Rough figures, taken from calculations and perturbed at random

[approximate HSE06] molybdenite (MoS2) [P63/mmc], Se substituting for S paired with a V_Mo vacancy: -1/-2 thermodynamic level (from VBM) = 0.98 eV
[approximate HSE06] zinc-blende GaP [F-43m], nearest-neighbor pair of the Ga vacancy and Zn in place of one Ga atom (remark: the host may rearrange around Zn_Ga–v_Ga(-2); Zn_Ga–v_Ga can rearrange into a lower defect): E(-2/-3) − E_VBM = 1.38 eV
[approximate HSE06] crystalline InGaZnO4, with Ga and Zn ordered in rows, tungsten replacing an indium atom: position of the +2/+1 level above the VBM = 2.94 eV
[approximate HSE06] α-Al2O3 [R-3c], Ca substituting for Al and Ti occupying one Al site side by side: -1/-2 level, VBM-referenced = 7.05 eV
[approximate HSE06] bixbyite In2O3, W on In's site next to Zr on In's site: +4/+3 level relative to the VBM = 2.45 eV
[approximate HSE06] 2H-WS2 [P63/mmc], Nb on the W site beside substitutional N on the S sublattice: transition level above valence band (-1/-2) = 0.89 eV
[approximate HSE06] zinc-blende SiGe [F-43m], extra, interstitial oxygen atom next to an oxygen atom at an interstitial site, an ordered alloy (remark: O_i–O_i(+2) can rearrange into a lower defect; the host may rearrange around O_i–O_i(+2); at or just beyond a band edge in HSE06): ε(+2/0) above the valence band maximum = -0.35 eV
[approximate HSE06] monoclinic ZrO2, Si_Zr-V_Zr complex (remark: the host may rearrange around Si_Zr–v_Zr(0); Si_Zr–v_Zr(-4) may not be converged): ε(0/-4) referenced to the valence band edge = 1.37 eV